Estimates, from a fitted model

Columns: ML-estimated index of refraction; ML-estimated forbidden gap [eV]; ML-estimated highest zone-center phonon frequency [cm^-1]; ML-estimated hardness [HV]
Na$_{2}$Mn(CO$_{3}$)$_{2}$, 1.62 4.8 1449 155
Lu2La4S9, 2.68 2.2 330 317
Fe3MnO2(BO3)2, 2.18 1.4 1132 960
K2SnF6, 1.40 7.4 576 104
NiBiSe$_{2}$I, 3.75 0.60 251 140
Cu2H8S3N2O12, 1.64 3.1 3188 236
Sr$_{3}$Zr$_{0.06}$Mo$_{0.94}$N$_{4}$, 2.38 2.2 926 518
SrNdFeO4, 2.22 2.2 653 630
Na$_{2}$CuBr$_{4}$(H$_{2}$O)$_{2}$, 1.74 2.6 2334 135
RbNiI$_{3}$, 2.11 1.5 209 89
MoOF2, 1.63 1.7 814 473
Tm$_{2}$P$_{4}$O$_{9}$, 1.77 4.8 1101 548
K$_{0.97}$Na$_{0.03}$FeS$_{2}$O$_{8}$, 1.69 2.6 1249 446
ZrIO₃F₃, 1.70 4.6 866 288
Rb$_{3}$P$_{2}$I$_{2}$Br$_{15}$, 2.05 2.2 354 63
NaH$_{3}$C$_{3}$N$_{3}$BrO$_{3}$, 1.61 4.9 3359 123
Na$_{3}$Si$_{0.1}$P$_{0.9}$, 2.82 1.3 267 174
Cd$_{0.37}$Pb$_{0.63}$F$_{2}$, 1.71 5.4 382 133
Bi$_{2}$O$_{2}$(CN$_{2}$), 2.62 2.3 1842 264
Fe1.6Mg0.4TeO4, 2.09 2.5 763 520
Na$_{2}$Mg$_{2}$Cr$_{3}$O$_{12}$, 1.90 2.4 972 446
CuH$_{12}$S$_{2}$Br$_{4}$N$_{2}$, 1.83 2.4 2856 98
KNaMnAl$_{2}$Br$_{10}$, 1.71 4.8 370 71
Li$_{2}$CaS$_{2}$O$_{8}$, 1.54 8.1 1199 246